# Surrogate-model predictions for known or invented materials (not simulated directly)

Crystal; Functional; Remark; Separation work [J/m2]
rhombohedral B₆P(011̄2) on top of rhombohedral MgTiO₃(0001), lattice match 2; ML-r²SCAN+rVV10; this method failed a lab check; 1.43
P42/mnm RuO2(100) on Pm-3m KTaO3(100); ML-r²SCAN+rVV10; this method failed a lab check; 0.64
3C-Ag(100) on top of orthorhombic MoP₂(010); ML-r²SCAN+rVV10; this method failed a lab check; 1.54
Fd-3m NdMg2(100) on Fm-3m YH2(111), fit 2; ML-r²SCAN+rVV10; this method failed a lab check; 1.27
Fm-3m BaF2(110) on C2/m HgCdO2(100); ML-r²SCAN+rVV10; this method failed a lab check; 0.50
tetragonal Mo₂N(001) on top of zinc-blende BN(111)B; ML-r²SCAN+rVV10; this method failed a lab check; 3.37
β-BaCu₄S₃(010) on top of CsCl-type PrMg(111); ML-r²SCAN+rVV10; this method failed a lab check; 1.94
orthorhombic Ru₂Si(010) on top of orthorhombic Au₂O₃(110); ML-r²SCAN+rVV10; this method failed a lab check; 4.40
Fm-3m CoSi2(111) on P-3m1 CaCd2As2(0001); ML-r²SCAN+rVV10; this method failed a lab check; 1.18
cubic LiZn(111) on top of cubic Mg₂Si(111); ML-r²SCAN+rVV10; this method failed a lab check; 1.05
tetragonal BaTiO₃(110) on top of ZnSc₂Se₄(100) (I4̄); ML-r²SCAN+rVV10; this method failed a lab check; 1.02
hexagonal Zn(0001) on top of monoclinic Ta₂O₅(100); ML-r²SCAN+rVV10; this method failed a lab check; 0.49
cubic V₃Ge(100) on top of orthorhombic ZrGe₂(010); ML-r²SCAN+rVV10; this method failed a lab check; 3.89
orthorhombic MgGeN₂(010) on top of cubic HoTe(100); ML-r²SCAN+rVV10; this method failed a lab check; 1.60
tetragonal InGaSb₂(001) [zincblende (100)] on top of tetragonal Mo₂N(001); ML-r²SCAN+rVV10; this method failed a lab check; 1.88
orthorhombic Ba₃P₄(110) on top of cubic FeNi₃(100); ML-r²SCAN+rVV10; this method failed a lab check; 2.22